Q: What does ML-r2SCAN+rVV10 give for Ba2MnGeSe5 (Cmc21)?
A: The log moment slope with log volume is 0.08.

Task: estimate the ML-r²SCAN result for Sr7Al2Zn2Ga2Ir (#166).
Answer: log moment slope with log volume 0.44

Q: What does ML-r2SCAN+U give for LiCrPO4 (#11)?
A: The log moment slope with log volume is 0.10.

Q: What does ML-r²SCAN give for Mn2RuBe (#123)?
A: The log moment slope with log volume is 0.88.

Task: estimate the ML-r2SCAN+U result for RbSrCoF6 (#14).
Answer: log moment slope with log volume 0.00

Task: estimate the ML-r2SCAN+U result for EuGeS3 (#62).
Answer: log moment slope with log volume 0.00

Task: estimate the ML-r2SCAN+rVV10 result for Cs2K5Rb3Mo5S20 (Pm).
Answer: log moment slope with log volume 0.17

Q: What does ML-r²SCAN give for Mn10Nb8AlP (#123)?
A: The log moment slope with log volume is 1.78.